At the ML-r2SCAN level, Fe2PtB2 [I41/amd] shows a stiffness coefficient c$_{66}$ of 102.5 GPa.
According to ML-r2SCAN+rVV10 shifted to the HSE06 gap, In3 Se6 Sr2 U1 [P1] has a n at 589 nm of 2.85.